Approximate values: calculated results with some random noise added.

In this work, the Gibbs free energy of grain boundary segregation for the Nb impurity in Ni at T = 900 K at the approximate r2SCAN level is about -0.27 eV.
Property: Gibbs free energy of grain boundary segregation; system: the Ni impurity in Au at T = 550 K; approximate r2SCAN value: about -0.15 eV.
The Gibbs free energy of grain boundary segregation obtained with approximate r2SCAN for Nb in Au at 500 K is about -0.29 eV.
The predicted Gibbs free energy of grain boundary segregation for the O impurity in Ti at T = 700 K, using approximate r2SCAN, is -0.31 eV.
Our approximate r2SCAN estimate of the Gibbs free energy of grain boundary segregation for the S impurity in Ag at T = 500 K is -0.46 eV.
For the La impurity in Cu at T = 900 K, approximate r2SCAN gives the Gibbs free energy of grain boundary segregation as -1.96 eV.
